Estimated by a model fitted to DFT

HfZrO4 [Pc], Y on the Hf sublattice next to P on the Zr sublattice, an ordered alloy; surrogate HSE06; binding energy (positive if they attract) (P_Zr(+1) + Y_Hf(-1) → P_Zr–Y_Hf(0)): 0.5 eV
rutile GeO2 [P42/mnm], nearest-neighbour configuration of the H_i defect and the Li-on-Ge substitution; ML-predicted HSE06; binding energy of the neutral pair: 4.32 eV
wurtzite GaN [P63mc], La substituting for Ga immediately neighbouring the Fe_Ga substitutional defect; ML-estimated HSE06; energy lowering upon pairing, Fe_Ga(-1) + La_Ga(0) → Fe_Ga–La_Ga(-1): 0.18 eV
alpha-Al2O3, one Sn atom in place of a host Al atom adjacent to Be substituting for Al; ML-estimated HSE06; binding energy (positive if they attract) (Be_Al(-1) + Sn_Al(-1) → Be_Al–Sn_Al(-2)): -0.11 eV
monoclinic HfO2, complex of substitutional Ca on the Hf site and one As atom in place of a host Hf atom at nearest-neighbour separation; ML-estimated HSE06; pair binding energy at total charge -1: 0.89 eV
c-Si, Re occupying one Si site and Ga at a site normally held by Si side by side; estimated HSE06; binding energy (positive if they attract) (Ga_Si(-1) + Re_Si(+1) → Ga_Si–Re_Si(0)): 0.85 eV